crystal & space group & system & method & remark & result \\
\hline
monoclinic CeBaZr$_{3}$N$_{6}$ & No. 5 & - & ML-r2SCAN, quasi-harmonic to first order & - & mean linear thermal expansion at 300 K by r2SCAN 8.2 10⁻⁶/K \\
Al2GeS4 & P-3m1 & (0001) surface, from the bulk band edges & ML-HSE06 & - & ionization energy 5.38 eV \\
tetragonal Cs$_{7}$Li$_{7}$Te$_{2}$MoAu$_{14}$ & No. 122 & (1 1 0) surface plane & ML-PBEsol & - & work function 2.54 eV \\
KCl(110) (rock salt type)/Pb(111) interface & - & - & ML-r2SCAN+rVV10 & this method failed a lab check & work of separation 0.24 J/m² \\
PrIrO3 & Pnma & - & ML-r2SCAN & - & electron effective mass 2.18 electron masses \\
Cd3ZnSe4 & P-43m & Eu on Cd's site, in the growth that favours it most & ML-r2SCAN+rVV10 with HSE06 band edges & further charges may be stable & formation energy with Fermi level in mid gap 1.21 eV \\
monoclinic SbAsO$_{3}$ & No. 14 & substitutional N on the O site (NO), optimal growth conditions for forming the defect & ML-r2SCAN+rVV10 with HSE06 band edges & further charges may be stable & formation energy with Fermi level in mid gap 2.35 eV \\
triclinic Sr$_{5}$Ge$_{2}$IrPt & No. 2 & neutral missing Sr atom (VSr), Sr-rich & ML-r2SCAN & - & formation energy 1.76 eV \\
non-crystalline ZrO$_{2}$-MgO (34 mol% MgO, balance ZrO$_{2}$) & - & - & ML-r2SCAN+rVV10 & a learned potential made the glass & formation energy -3.47 eV/atom \\
Al0.125Ga0.875As/GaAs on InP(001) & - & - & ML-HSE06 + SOC & this method failed a lab check & hole barrier from the first layer into the second -0.07 eV \\
trigonal silicon nitride & No. 159 & substitutional P on the Si site (PSi) & ML-HSE06 & further charges may be stable & transition level above valence band (0/-1) 4.49 eV \\
orthorhombic Ca$_{2}$PdO$_{4}$ & No. 62 & migration of the Ca interstitial, ion charge: 2, path: the easiest & ML-HSE06 on a learned potential's paths & - & migration barrier 0.65 eV \\
monoclinic KInSb & No. 12 & (1 1 $\bar{1}$) surface plane & ML-r2SCAN+rVV10 & - & ionization energy 3.25 eV \\
triclinic K$_{2}$In$_{2}$Gd$_{2}$V$_{4}$O$_{16}$(OH)$_{2}$ & No. 2 & (0 1 1) surface plane, from the bulk band edges & ML-r2SCAN & - & ionization energy 7.12 eV \\
P63/mmc NbSe2(0001) on Pm-3m BaSnO3(110) & - & - & ML-r2SCAN+rVV10 & this method failed a lab check & work of separation 0.39 J/m² \\
orthorhombic Ba$_{9}$Zr$_{19}$Si$_{23}$Ge$_{6}$ & No. 38 & - & ML-r2SCAN & - & phonon-limited resistivity at 300 K 86 μΩ cm \\
NaLi2NpBr8 & P-1 & - & ML-r2SCAN+rVV10 & - & electron effective mass 7.6 electron masses \\
cubic Y$_{3}$Cu$_{3}$Sb$_{4}$ & No. 220 & substitutional vanadium on the Cu site & ML-r2SCAN with HSE06 band edges & further charges may be stable & transition level above valence band (0/-1) 0.39 eV \\
orthorhombic Mg$_{7}$Zn$_{3}$F$_{20}$ & No. 31 & - & ML-r2SCANh & without LO-TO splitting & highest zone-center phonon 576 cm⁻¹ \\
non-crystalline Si$_{0.82}$B$_{0.18}$O$_{x}$N$_{y}$ (N/(N+O) = 0.62) & - & - & ML-r2SCAN with HSE06's shift & a learned potential made the glass; this method failed a lab check & predicted Tauc gap 4.82 eV \\
tetragonal AgScCdSiS$_{4}$ & No. 82 & substitutional N on the S site (NS) & ML-r2SCAN with HSE06 band edges & further charges may be stable & transition level above valence band (0/-1) 0.47 eV \\
non-crystalline Nb$_{2}$O$_{5}$-TiO$_{2}$-Ta$_{2}$O$_{5}$ (33.1 mol% Nb$_{2}$O$_{5}$ and 7.7 mol% Ta$_{2}$O$_{5}$, balance TiO$_{2}$) & - & - & ML-r2SCAN with HSE06's shift & a learned potential made the glass; this method failed a lab check & predicted Tauc gap 4.11 eV \\
Sm2OTeF2 & P63/m & - & ML-r2SCAN & - & electronic permittivity 5.17 \\
hexagonal ScWGaC & No. 187 & - & ML-r2SCAN & - & formation energy -0.47 eV per atom \\